None of the values below was calculated or measured; each is a machine-learned estimate of what the named method would yield. Some random noise has been added.

The ML-predicted HSE06 result for the defect-pair binding energy of a complex of substitutional Al on the Hf site and a single Zr interstitial at nearest-neighbour separation in polar orthorhombic HfO2 (remark: all defects neutral) is 7.2 eV.
The short answer is that the ML-predicted r2SCAN bulk-to-interface transfer energy (dopant energy at the best interface site minus that in the semiconductor) for a single Ga atom replacing Si at the junction of amorphous HfO2 and Si(001) (remark: an idealized interface; a learned potential made the glass) is -0.08 eV.
ML-predicted HSE06 predicts the defect-pair binding energy for Mo at an interstitial site and the Cl interstitial side by side in MoS2 (P63/mmc) (remark: all defects neutral) to be 1.9 eV.
The predicted sequential binding energy (energy with which the preformed neutral cluster holds one further neutral interstitial) for Ta at an interstitial site added to a monovacancy with four Te substituted in its first shell in Ge, using ML-predicted HSE06, is 1.1 eV.
Our ML-predicted HSE06 estimate of the defect-pair binding energy for N substituting for S in the first coordination shell of one Mn atom in place of a host W atom in monolayer WS2 (remark: all defects neutral) is 0.9 eV.
The interfacial work of separation that ML-predicted r2SCAN+rVV10 assigns to CuAu(101) deposited over 0.61 ML of P on TaSi2(11-21) (C40 structure) (remark: this method has passed no lab check, and failed one on pairs that react) is 1.12 J/m2.
The ML-predicted r2SCAN value of the segregation energy (dopant energy at the best interface site minus that inside the semiconductor) for a single Te atom replacing Si at the interface between NbB (relaxed from COD 1511254) and Si(111) (remark: an idealized interface) is -1.74 eV.
For substitutional Pd next to a single Br atom replacing Ge in Ge, we find the ML-predicted HSE06 binding energy (cost of moving the two defects far apart, all species neutral) to be 1.83 eV.
Evaluating the relaxed separation work (lower of the values for leaving the impurity on the film or on the substrate) for a film of In(101) on NaF(001) (rock salt structure) with an amount of Si equivalent to 1.25 ML at the interface (remark: this method failed a lab check: a work of adhesion's change between two substrates) with ML-predicted r2SCAN+rVV10 gives 0.5 J/m2.
Evaluating the interfacial dopant segregation energy for an interface between BeAu and Si(001) containing the Te_Si substitutional defect (remark: an idealized interface) with ML-predicted r2SCAN gives -1.7 eV.
Modelling an overlayer of Pt(111) on Ti-ended 211 MAX-type Ti2AlC(0001) with a sheet density of 3.5e14 B atoms per cm² at the buried interface (remark: this method has passed no lab check, and failed one on pairs that react) with ML-predicted r2SCAN+rVV10, one finds that the separation energy per unit area (after relaxation, impurity kept on the side that minimizes the energy) is 6.1 J/m2.
